| Formula | Space group | System | Method | Remark | Result |
|---|---|---|---|---|---|
| (110)-oriented Ca2 F1 K1 O10 Si4 surface | P-1 | - | ML-r2SCAN | - | VBM depth below vacuum 6.07 eV |
| RbTl2BiCl6 | R3 | - | ML-r2SCAN+rVV10 | - | hole effective mass m_p* 4.4 m_e |
| rhodium diarsenide | P2_1/c | Te at the As position | ML-r2SCAN with HSE06 band edges | further charges may be stable | (+/0) charge transition level above the VBM 0.58 eV |
| Ge1 Hg1 Na2 S4 | P1 | - | ML-r2SCAN+rVV10 | - | electron band mass 0.38 m_e |
| PdGa(100) on a Ge2ON2(110) substrate | - | - | ML-r2SCAN+rVV10 | this method failed a lab check | interfacial work of separation 1.76 J m⁻² |
| NiB on Si(111) | - | - | ML-r2SCAN | - | interface energy E_int 0.35 J m⁻² |
| Ce3 Zn11 | Immm | - | ML-r2SCAN | - | ΔH_f -0.33 eV atom⁻¹ |
| Cr1 Mo2 Ta3 | C2/m | - | ML-r2SCAN | - | ΔH_f -0.05 eV atom⁻¹ |